# ML estimates for known or invented materials

ML-hybrid DFT (HSE06) run on Ba4U3S2O11 (Pbca), interstitial O (remark: further charges may be stable) finished: E(+1/0) - E_VBM = 0.47 eV
ML-hybrid DFT (HSE06) run on InGa3S4 (Pnma), Cr on In's site (remark: further charges may be stable) finished: E(+1/0) - E_VBM = 0.27 eV
ML-hybrid DFT (HSE06) run on rhombohedral Cu4Hf7S16 (R-3m, No. 166), Br-on-S substitution (remark: further charges may be stable) finished: E(+1/0) - E_VBM = 1.23 eV
ML-r²SCAN+rVV10 with HSE06 band edges run on Sr2GaAlSe5 (Cmc21), Ti on Al's site (remark: further charges may be stable) finished: E(+1/0) - E_VBM = 1.06 eV
ML-DD-RSH-CAM run on hexagonal Rb2Se2 (P-62m, No. 189), Sb-on-Se substitution (remark: further charges may be stable) finished: E(+1/0) - E_VBM = 1.61 eV
ML-hybrid DFT (HSE06) run on HgGa2SiN4 (I-42m), Ga on Hg's site (remark: further charges may be stable) finished: E(+1/0) - E_VBM = 2.30 eV
ML-hybrid DFT (HSE06) run on Bi2Se3 (R-3m), Br on Se's site (remark: further charges may be stable) finished: E(+1/0) - E_VBM = 0.81 eV
ML-hybrid DFT (HSE06) run on orthorhombic La3AlO6 (Cmc2_1, No. 36), Si-on-Al substitution (remark: further charges may be stable) finished: E(+1/0) - E_VBM = 5.15 eV
ML-r²SCAN with HSE06 band edges run on rhombohedral CaMg(CO3)2 (R-3, No. 148), La-on-Ca substitution (remark: further charges may be stable) finished: E(+1/0) - E_VBM = 5.65 eV
ML-r²SCAN with HSE06 band edges run on monoclinic K2Ba6Si4O15 (P2/c, No. 13), Sb-on-O substitution (remark: further charges may be stable) finished: E(+1/0) - E_VBM = 2.47 eV
ML-r²SCAN with HSE06 band edges run on monoclinic Dy(ClO3)3 (P2_1/c, No. 14), O-site vacancy (remark: further charges may be stable; 4f levels left out) finished: E(+1/0) - E_VBM = 1.86 eV
ML-hybrid DFT (HSE06) run on BaMg5As4 (P-3m1), Al on Mg's site (remark: further charges may be stable) finished: E(+1/0) - E_VBM = 1.37 eV